Surrogate-model predictions

Compound & Theory & W_sep [J m-2] \\
\hline
TiO2(112) [I41/amd] deposited on orthorhombic Sr2Sn(001) & ML-r2SCAN+rVV10 & 1.1 \\